These notes report only estimates from a machine-learned model of what the named methods would give, not calculations or measurements. Some random noise has been added.

Surrogate HSE06 defect-pair binding energy for silicon with Ge on the Si sublattice sitting right next to one Al atom in place of a host Si atom (remark: all defects neutral): 0.1 eV.
The entry for the O interstitial held at a monovacancy with two P substituted in its first shell in germanium (remark: all defects neutral) records the surrogate HSE06 interstitial-to-cluster binding energy as about 2.10 eV.
Surrogate HSE06 total association energy (energy released when the vacancy and all dopants come together, all species neutral) for a cluster of two P and one Sb substituted next to a vacancy in Si: 5.4 eV.
When a vacancy whose nearest neighbours include three Sb and one Bi in Si (Fd-3m) is treated with surrogate HSE06, the total binding energy (fully separated minus clustered, neutral charge states throughout) is 6.5 eV.
Checked the surrogate HSE06 neutral-pair binding energy (positive when the pair is more stable than its separate neutral parts) for the nearest-neighbour configuration of the vanadium-on-Si substitution and Zn substituting for Si in Si and got 1.37 eV.
